Surrogate-model predictions

We ran estimated r2SCAN+rVV10 on cubic Cu (111) deposited on tetragonal Nb$_5$Se$_4$ (110) and found that its work of separation (WoS) is 1.71 J m⁻².
When orthorhombic Nb$_2$C (100) deposited on rhombohedral MoB$_2$ (10$\bar{1}$4) is calculated with estimated r2SCAN+rVV10, the work of separation (WoS) is 3.36 J m⁻².